Machine-learning estimates, not calculations

{"formula": "4H-SiC", "case": "substitutional Pd on the Si site as a nearest neighbour of substitutional Ti on the Si site", "xc": "ML-predicted HSE06", "binding energy of the complex formed via Pd_Si(+1) + Ti_Si(0) → Pd_Si–Ti_Si(+1) [eV]": 0.08}